Estimated by a model fitted to DFT

Pd3Te2(010) on a CoGa(110) substrate
functional: surrogate r²SCAN+rVV10
work of separation: 2.22 J/m²

YPt2(110) on a FeRh(100) substrate
functional: surrogate r²SCAN+rVV10
work of separation: 3.75 J/m²